Estimates from a network trained on simulations for materials that may not exist:

| Crystal | Symmetry | Method | Result |
|---|---|---|---|
| AgInGeSe4 | I-4 | ML-r²SCAN+rVV10 shifted to the HSE06 gap | direct absorption coefficient at 589 nm 1.5 per μm |
| Co5 In1 Y12 | Immm, #71 | ML-r2SCAN | V/N 24.9 Å^3/atom |